{"formula": "BaThN4", "sg": "P4_2/mmc", "xc": "ML-r²SCAN", "predicted band gap [eV]": 0.00}
{"formula": "ordered GeTe0.2S0.8", "sg": "R3m", "xc": "ML-r2SCAN+rVV10", "predicted band gap [eV]": 0.31}